# Output of a DFT surrogate for possibly hypothetical materials (not calculations)

crystal & space group & theory & unscreened intraband plasma energy [eV] \\
\hline
Mn-Cr-Sn-Rh compound MnCrSn$_2$Rh$_4$ & No. 216 & ML-DFT (r2SCAN) & 3.23 \\